Estimated by a model fitted to DFT

* m-HfO2, Li–C defect pair (Li(Hf)–C(O)): surrogate HSE06 (remark: shallow levels aren't counted) charge-state transition level (0/-) under the CBM 1.87 eV